Surrogate-model predictions

Compound & Space group & Case & Functional & Result \\
\hline
4H-SiC & - & Ru in place of one C atom beside N at a C site & ML-estimated HSE06 & binding energy (positive if they attract) (N_C(+1) + Ru_C(+4) → N_C–Ru_C(+5)) -1.65 eV \\
monoclinic hafnium dioxide & - & defect pair of vanadium in an interstitial position and Mg on the Hf site & estimated HSE & binding energy E$_{b}$ (isolated defects minus complex) for Mg$_\text{Hf}$′′ + vanadium$_\text{i}$′ -> (Mg$_\text{Hf}$-vanadium$_\text{i}$)′′′ 0.04 eV \\
alpha-GaN & - & substitutional Si on the Ga sublattice next to a missing N atom & ML-estimated HSE06 & binding energy (positive if they attract) (Fermi level at mid-gap) -0.93 eV \\
AlN & P63mc & iron hopping via vacancies, wurtzite, on Al's site, paired with a vacancy of Al, charge -2 & estimated HSE06 & migration barrier 2.62 eV \\